Machine-learning estimates.

| compound | symmetry | case | functional | remark | result |
|---|---|---|---|---|---|
| Lu2SeS2 | P-3m1 | (10-11) slab | ML-r2SCAN | - | ionization potential 6.0 eV |
| Hf3Al/amorphous hafnium oxide, interfacial oxygen 7 nm⁻² | - | - | ML-r2SCAN | a learned potential made the glass | work of separation W_sep without relaxation 3.3 J/m^2 |
| gold(100)/1L-BiOCl junction | - | - | ML-r2SCAN+rVV10 | - | ideal work of separation (unrelaxed) 0.4 J/m^2 |
| P-3m1 SrMg2As2(0001) on I41/amd CaCrO4(100) | - | - | ML-r2SCAN+rVV10 with HSE06 band edges | - | valence band offset of SrMg2As2 with respect to CaCrO4 3.3 eV |